Surrogate-model predictions

According to ML-estimated HSE06, the first-neighbour pair formed by a single F atom replacing As and Cu substituting for Ga in zinc-blende GaAs (remark: shallow levels aren't counted) has a (0/-2) level measured from the valence band maximum of 1.32 eV. At the ML-estimated HSE06 level, the Mn_i defect and substitutional Ta on the Zr site side by side in monoclinic ZrO2 (P21/c) shows a binding energy for E_F pinned at the conduction band's bottom of 0.38 eV. At the ML-estimated HSE level, a defect pair of carbon in an interstitial position and substitutional vanadium in diamond-cubic Ge (remark: shallow levels aren't counted) shows a (0/-) charge transition level above the VBM of 0.45 eV. At the ML-predicted HSE06 level, an As_N substitution paired with Si replacing a N atom in beta-Si3N4 (remark: shallow levels aren't counted) shows a transition level above valence band (-1/-2) of 5.59 eV. At the ML-estimated HSE06 level, a Ge_Al substitution next to Si replacing an Al atom in theta-Al2O3 shows a binding energy (positive if they attract) (Ge_Al(+1) + Si_Al(+1) → Ge_Al–Si_Al(+2)) of -0.54 eV. At the ML-predicted HSE06 level, Ga on C's site next to interstitial H in 3C-SiC (remark: shallow levels aren't counted) shows a ε(+1/0) measured down from the conduction band edge of 1.65 eV. At the ML-estimated HSE06 level, a vacant Si site in the first coordination shell of one Bi atom in place of a host Ge atom in zinc-blende SiGe (an ordered alloy) shows a charge-conserving binding energy for Bi_Ge(+1) + v_Si(0) → Bi_Ge–v_Si(+1) of 0.97 eV. According to ML-predicted HSE06, Hf-site Re with an adjacent Hf vacancy, q = -1 in HfO2 (monoclinic) has a migration barrier of 3.6 eV. At the ML-HSE06 level, the O_P substitutional defect adjacent to the Na interstitial in zinc-blende InP shows a fixed-charge binding energy (q = +2) of -0.16 eV. According to ML-HSE06, interstitially diffusing Ta, q = +5 in ZrSiO4 (I41/amd) (zircon-type) has an activation energy for migration of 1.16 eV. At the ML-estimated r2SCAN level, the F_Au–V_Au complex in fcc Au shows a rate-limiting migration barrier of 0.69 eV. According to ML-estimated HSE06, the Al_Mo-La_Mo pair in bulk 2H-MoS2 (remark: shallow levels aren't counted) has a transition level below conduction band (-2/-3) of 0.27 eV. According to estimated r2SCAN, the +1 state of Br on P moving with a neighbouring V_P in GaP (zinc-blende) has a rate-limiting migration barrier of 2.74 eV. At the ML-estimated HSE06 level, the nearest-neighbour pair of Te at a site normally held by O and the Co interstitial in Hf0.5Zr0.5O2 in hafnia's polar orthorhombic form, with Hf and Zr in alternate (001) planes shows a complex binding energy, Te_O(0) + Co_i(-1) → Te_O–Co_i(-1) of 0.72 eV. At the ML-predicted HSE06 level, a complex of a Mg atom occupying a Ge site and Ti in place of one Ge atom in α-quartz GeO2 shows a binding energy, neutral complex from neutral partners of 0.7 eV. At the ML-HSE06 level, the first-neighbour pair formed by substitutional Nb on the Ti site and one Co atom in an interstitial position in rutile TiO2 (P42/mnm) (remark: shallow levels aren't counted) shows a +4/+3 ionization level above the VBM of 0.98 eV. At the ML-HSE06 level, a Ge_Ca substitution paired with an extra, interstitial H atom in fluorite CaF2 (remark: shallow levels aren't counted) shows a +3/+1 level, VBM-referenced of 3.81 eV. According to ML-HSE06, La on B's site next to a vacancy of N in cubic BN (remark: shallow levels aren't counted) has a transition level above valence band (0/-1) of 4.23 eV. At the ML-estimated HSE06 level, the C_Sn substitutional defect directly beside Ta occupying one Sn site in rutile SnO2 shows a pair binding energy for a Fermi level at the valence band's top of 0.17 eV. At the ML-HSE06 level, the nearest-neighbour configuration of Na at an interstitial site and Ge on the C sublattice in diamond shows a binding energy of the neutral pair of -0.12 eV. At the ML-estimated r2SCAN level, vacancy-mediated As_C (V_C partner) in TiC (rock-salt) shows a diffusion barrier of 4.5 eV. At the surrogate HSE06 level, one Ga atom in place of a host Mg atom and an extra Fe atom between lattice sites on neighbouring sites in MgO (Fm-3m) (remark: shallow levels aren't counted) shows a transition level above valence band (+2/+1) of 4.23 eV. According to ML-estimated HSE06, the Mo_Ga-S_O complex in β-Ga2O3 (remark: shallow levels aren't counted) has a +3/+2 level, VBM-referenced of 1.38 eV. At the surrogate HSE06 level, the As_Ga-La_Ga pair in InGaZnO4 (P2/m) (an ordered alloy) shows an energy released by the reaction As_Ga(0) + La_Ga(0) → As_Ga–La_Ga(0) of 0.25 eV.